ML-r2SCAN+rVV10 predicts that CaBi₂SiO₆ (P2₁/c) has a hole mass of 2.16 m0.
ML-r2SCAN gives La₃TlSn₂Mo₂O₁₆ (P-1) a hole mass of 6.7 m0.